Approximate values from a learned model for materials that may not exist

compound & symmetry & functional & remark & result \\
\hline
orthorhombic Hf2Sc3Bi & Pmmm, no. 47 & ML-r2SCAN+rVV10, quasi-harmonic to first order & - & mean linear thermal expansion at 300 K by r2SCAN 9.8 10⁻⁶/K \\
InGaP (In fraction 0.1875)/GaAs heterojunction, pseudomorphic on InP0.9375Sb0.0625(001) & - & ML-HSE06+SOC & this method failed a lab check & electron barrier from the first layer into the second -0.25 eV \\
monoclinic Sc5Ca3Na3O12 & Pm, no. 6 & ML-r²SCAN & - & hole mass 2.16 m_e \\
Sr3Cl2F4 & I4/mmm & ML-r2SCAN+rVV10 & - & hole mass 3.03 m_e \\